# Machine-learning estimates for possibly hypothetical materials

With ML-r2SCAN, we obtain for La5SnGe2N (P4/mnc) a Debye temperature of 237 K.
With ML-r2SCAN, we obtain for Mg3Sc4TeP3 (C2/m, no. 12) a Debye temperature of 421 K.
With ML-r2SCAN, we obtain for MgScZnIn intermetallic (P4mm, no. 99) a Debye temperature of 320 K.
Calculations on ThSi6Ni2Te (P4/mbm, no. 127) with ML-r2SCAN yield a Debye temperature of 389 K.